| compound | symmetry | system | method | remark | result |
|---|---|---|---|---|---|
| NiSnF4 | P-1 | - | ML-r2SCAN+U | - | energy separation to the next conduction band of the same spin 0.08 eV |
| GaW4Hf10 | I4/mmm | - | ML-r2SCAN meta-GGA | - | √⟨v_F²⟩ 2.76 ×10⁵ m/s |
| K2OsBr5Cl | I4mm | - | ML-r2SCAN+rVV10 shifted to the HSE06 gap | - | estimated onset energy in excess of the band gap Eg 0.507 eV |
| Sr2Ir3Mg2 | C2/m | - | ML-r2SCAN meta-GGA | - | imaginary part of the interband dielectric function at 1.25 eV 19.3 |
| Zr3TiGe16Pd24 | Cmmm | - | ML-r2SCAN meta-GGA | - | reflectance at a wavelength of 550 nm 57.1 % |
| SrHg3Ti4O12 | R3 | - | ML-r2SCAN meta-GGA | - | in-plane (ab) hole effective mass 2.62 mₑ |
| Na3LiTe2Pd2O12 | R3 | - | ML-r2SCAN meta-GGA | - | hole Fröhlich parameter αh 5.4 |
| IrCu5Pd2 | Pbam | - | ML-r2SCAN meta-GGA | - | average interband dielectric loss factor ε″ over the 800–2500 nm band 57.5 |
| C11H14AuCl4InOS | P-1 | - | ML-HSE06 hybrid DFT | - | estimated direct band gap 3.50 eV |
| GeAs | P-1 | Ge on As's site, in the growth that favours it most | ML-r2SCAN+rVV10 with HSE06 band edges | further charges may be stable | formation energy in the +1 charge state with the Fermi level at the valence band maximum 1.10 eV |
| Ag4Pt5Au | P4/mmm | - | ML-r2SCAN meta-GGA | - | colour parameter L* 82.5 |
| Zr3Si | Pm-3n | - | ML-r2SCAN meta-GGA | - | unscreened Drude plasma energy 4.27 eV |